About these data: all values are estimated by a machine-learned model of the named method and are neither calculated nor measured. Some random noise has been added.

If ML-estimated r2SCAN is used for In(101) on β-YF3-type YF3(010) with 3.6e14 atoms/cm² of Cl where the two meet (remark: not checked against measurements), the resulting work of separation is 0.2 J/m².
ML-estimated HSE06 predicts the capture energy (drop in energy on adding one neutral interstitial to the neutral cluster) for a vacancy decorated with four In on adjacent substitutional sites in silicon after capturing a single Ru interstitial to be 1.70 eV.
Within ML-estimated HSE06, the pair binding energy (neutral charge states, negative if unbound) for a defect pair in zinc-blende ZnTe with an interstitial N atom next to Se on the Te sublattice comes to 0.54 eV.
For the neutral-state binding energy for Cr at an interstitial site in the first coordination shell of one P atom in place of a host Ge atom in SiGe (F-43m), the ML-estimated HSE06 value is about 0.1 eV.
System: the Ti(0001)/rock salt-type ScN(001) stack with 6.9e14 atoms/cm² of H between the layers (remark: this method failed its lab check); functional: ML-estimated r2SCAN+rVV10; relaxed work of adhesion: about 2.97 J/m2.
ML-estimated HSE06 puts the pairwise binding energy for a complex of one Pd atom in an interstitial position and a single vanadium interstitial at nearest-neighbour separation in germanium (remark: all defects neutral) at 0.75 eV.
For the incremental binding energy (separate cluster and interstitial minus the combined complex, all neutral) of the vanadium interstitial attached to a vacancy decorated with one Al on adjacent substitutional sites in germanium, ML-estimated HSE06 yields 2.23 eV.
Applied to the B adatom and an adsorbed F atom in adjacent positions in the monolayer MoSe2 lattice, ML-estimated HSE06 gives the binding energy (cost of moving the two defects far apart, all species neutral) as 3.5 eV.
Entry for a pair of adjacent defects in bixbyite In2O3 comprising Se occupying one O site and vanadium at a site normally held by In: ML-estimated HSE06 binding energy (cost of moving the two defects far apart, all species neutral) = 0.1 eV.
Evaluating the pair binding strength (energy by which the neutral pair lies below its separate neutral constituents) for substitutional H on the Si site paired with an extra W atom between lattice sites at nearest-neighbour distance in SiGe, ordered as zinc blende (the real alloy is random) with ML-estimated HSE06 gives about 1.62 eV.
Density functional theory with ML-estimated r2SCAN+rVV10 puts the work of adhesion (energy per area to part the interface into relaxed surfaces, leaving the impurity where the energy is lower) for the Ir(111)-on-ZrO2(001) (baddeleyite structure) interface carrying 8.7e14 atoms/cm² of B (remark: this method failed a lab check: a work of adhesion's change between two substrates) at 2.3 J/m².
